All results below come from a machine-learned surrogate that estimates what the named method would give; none is a calculation or measurement. Some random noise has been added.

With exchange and correlation described by surrogate HSE06, the binding energy (positive if they attract) (between neutral defects) for Al on Ge's site next to interstitial Mn in diamond-cubic Ge (Fd-3m) is 1.5 eV.
Surrogate HSE06 puts the pair binding energy for neutral pair from neutral constituents (isolated defects minus complex) for substitutional bromine on the oxygen site complexed with a tantalum interstitial defect in cubic diindium trioxide at about -1.3 eV.
In surrogate HSE06, the pairing energy (neutral pair from neutral constituents, positive = bound) associated with the manganese-bismuth pair (Mn_{i}–Bi_{Ge}) in zinc-blende Si0.5Ge0.5 (ordered alloy) is 0.4 eV.
Surrogate HSE06 interstitial detachment energy (cost of moving the added interstitial far from the cluster, all species neutral) for the Ni_i defect attached to a single Se4V defect in diamond cubic silicon (#227): about 0.70 eV.
The predicted pairing energy (positive if bound) for neutral pair from neutral constituents for Sc_{i}-Mo_{i} in Si, using surrogate HSE06, is about 0.73 eV.
The short answer is that the surrogate HSE06 E_bind (neutral defects, > 0 is attractive) for In on Si's site next to Mo on Si's site in diamond cubic Si (Fd-3m) is 0.1 eV.
